Estimated by a model fitted to DFT

Ti2AlN (0001) [P63/mmc]/La2O3 (01-11) [P-3m1] interface | surrogate r2SCAN+rVV10 (remark: this method failed a lab check: work of separation) | work of separation 1.7 J/m²
CuTe (001) [Pmmn]/W2C (010) [Pbcn] interface | surrogate r2SCAN+rVV10 | work of separation 1.66 J/m²
Ti (0001)/WO3 (001) (monoclinic tungsten trioxide type) interface | surrogate r2SCAN+rVV10 (remark: this method failed a lab check: a work of adhesion's change between two substrates) | work of separation 3.78 J/m²
P63/mmc Ti2GaC(0001) on Pm-3m Sc3InN(111) | surrogate r2SCAN+rVV10 | work of separation 4.25 J/m²
TbMg (110) [Pm-3m]/GdGaO3 (001) [Pnma] interface | surrogate r2SCAN+rVV10 (remark: this method failed a lab check: work of separation) | work of separation 2.04 J/m²
Ta (100) [Im-3m]/MgAu (111) [Pm-3m] interface | surrogate r2SCAN+rVV10 | work of separation 3.19 J/m²
Cr (110)/Bi2O3 (010) (bismite type) interface | surrogate r2SCAN+rVV10 (remark: this method failed a lab check: a work of adhesion's change between two substrates) | work of separation 1.65 J/m²
TiC (100) [Fm-3m]/Li2Se (110) [Fm-3m] interface | surrogate r2SCAN+rVV10 (remark: this method failed a lab check: work of separation) | work of separation 0.64 J/m²
Ti3B4 (001) [Immm]/SrPd5 (11-21) [P6/mmm] interface | surrogate r2SCAN+rVV10 | work of separation 3.99 J/m²
Pnma BaCu2S2(100) on P63mc CdBr2(0001) [4H polytype] | surrogate r2SCAN+rVV10 | work of separation 0.47 J/m²
Na2S (111) [Fm-3m]/LaCuOS (102) [P4/nmm] interface | surrogate r2SCAN+rVV10 | work of separation 0.45 J/m²
Mo3Ga (110) [Pm-3n]/Zr (0001) [P63/mmc] interface | surrogate r2SCAN+rVV10 | work of separation 4.39 J/m²
LaOF (100) [P4/nmm]/Sr3Ti2O7 (001) [I4/mmm] interface | surrogate r2SCAN+rVV10 | work of separation 1.33 J/m²
Au (001)/SrO-terminated SrTiO3 (001) (cubic perovskite type) interface | surrogate r2SCAN+rVV10 (remark: this method failed a lab check: a work of adhesion's change between two substrates) | work of separation 0.85 J/m²
Cu (111) [Fm-3m]/Ni3P (100) [I-4] interface | surrogate r2SCAN+rVV10 | work of separation 3.15 J/m²
Y (0001)/V-terminated SrVO3 (001) (cubic perovskite type) interface | surrogate r2SCAN+rVV10 (remark: this method has passed no lab check, and failed one on pairs that react) | work of separation 3.37 J/m²
NdMg2 (100) [Fd-3m]/Ba3SnO (100) [Pm-3m] interface | surrogate r2SCAN+rVV10 | work of separation 1.32 J/m²
I-42d CuInSe2(101) on R3m ZrCl2(0001) | surrogate r2SCAN+rVV10 | work of separation 0.2 J/m²
LuIr2 (111) [Fd-3m]/ErMg (100) [Pm-3m] interface | surrogate r2SCAN+rVV10 | work of separation 4.09 J/m²
ZrB12 (110) [Fm-3m]/HfMo2 (110) [Fd-3m] interface | surrogate r2SCAN+rVV10 | work of separation 6.11 J/m²
Si2N2O (100) [Cmc21]/CuCl (110) [F-43m] interface | surrogate r2SCAN+rVV10 | work of separation 1.63 J/m²
Ti3B4 (001) [Immm]/PdSi (011) [Pnma] interface | surrogate r2SCAN+rVV10 | work of separation 3.29 J/m²
HfW2 (110) [Fd-3m]/Ti2N (110) [P42/mnm] interface | surrogate r2SCAN+rVV10 | work of separation 4.54 J/m²
Ni (111)/Pd-terminated PdCoO2 (0001) (delafossite type) interface | surrogate r2SCAN+rVV10 (remark: this method has passed no lab check, and failed one on pairs that react) | work of separation 4.75 J/m²